formula	symmetry	system	theory	electron affinity [eV]
Gd7ScNb8O32	C2	(210) surface, from the bulk band edges	ML-HSE	2.9
Ca1 Cd1 Se2	Pmn21, no. 31	(010)-oriented surface, from the bulk band edges	ML-HSE	3.6
N20 Pd3 Pt1 Ra10	P-3, no. 147	(10-10)-oriented surface, from the bulk band edges	ML-HSE	1.5
As4 N3 Na1 O6	P6/mmm, no. 191	(0001)-oriented surface, from the bulk band edges	ML-HSE	1.6
Ca2 O8 P3	C2/m, no. 12	(001)-oriented surface, from the bulk band edges	ML-r2SCAN+U	1.9
Cd1 K2 P2 Sr1	Pmc21, no. 26	(100)-oriented surface, from the bulk band edges	ML-HSE	1.2
H6 Hf1 K2 O6	R-3, no. 148	(10-11)-oriented surface, from the bulk band edges	ML-r2SCAN+rVV10	0.0
ordered Mg0.5Zn0.5S	P3m1, no. 156	(11-20)-oriented surface, from the bulk band edges	ML-r2SCAN+rVV10	3.3
Ag1 Ge1 O8 S2	C2/m, no. 12	(100)-oriented surface, from the bulk band edges	ML-r²SCAN	5.8
Bi1 Cs1 O6 P2	P21, no. 4	(100)-oriented surface, from the bulk band edges	ML-r²SCAN	1.8
Cl4 K2 Zn1	Pna21, no. 33	(110)-oriented surface, from the bulk band edges	ML-HSE	1.6
Be7 Ga6 Li1 N15 Si3	I-42m, no. 121	(110)-oriented surface, from the bulk band edges	ML-r²SCAN	2.4
Al1 F3	Pnma, no. 62	(101)-oriented surface, from the bulk band edges	ML-r²SCAN	3.3
ordered CaCd0.75Hg0.25Se2	R-3, no. 148	(10-11)-oriented surface, from the bulk band edges	ML-HSE	4.0
Fe1 O7 S2	P21/c, no. 14	(100)-oriented surface, from the bulk band edges	ML-HSE	4.0
ordered Hg0.5Cd0.5Te	R3m, no. 160	(01-18)-oriented surface, from the bulk band edges	ML-r2SCAN+rVV10	5.1
Ba3 O26 Sn4 Ta6	P-62m, no. 189	(0001)-oriented surface, from the bulk band edges	ML-r²SCAN	2.4
Ca4 O1 P1 Sb1	I4mm, no. 107	(110)-oriented surface, from the bulk band edges	ML-r²SCAN	1.1
As2 In1 O8 Sc1	I-4m2, no. 119	(110)-oriented surface, from the bulk band edges	ML-r²SCAN	4.8
Ba2 O3 Sr1	Immm, no. 71	(001)-oriented surface, from the bulk band edges	ML-r²SCAN	0.7
Ag1 Al1 O1 Se1	I212121, no. 24	(110)-oriented surface, from the bulk band edges	ML-r²SCAN	4.5
F2 S2 Ta1	P-1, no. 2	(001)-oriented surface, from the bulk band edges	ML-HSE	3.6
CaAl2Ge2O8	P-3	(11-20) surface, from the bulk band edges	ML-HSE	3.1
P2 Zn1	Pbcn, no. 60	(001)-oriented surface, from the bulk band edges	ML-r²SCAN	3.7